Surrogate-model predictions

When In on Zr's site next to Sc on Zr's site in monoclinic ZrO2 (space group P21/c) is calculated with ML-estimated HSE06 (remark: shallow levels aren't counted), the trap level Et − Ev (0/2-) is 1.17 eV.